Estimates from a network trained on simulations for real and hypothetical materials (not first-principles results)

When Fm-3m NaF(100) on P-4m2 CdZnTe2(100) [zincblende (110)], fit 2 is calculated with ML-r2SCAN+rVV10 with HSE06 band edges, the valence band step from CdZnTe₂ to NaF is -4.2 eV.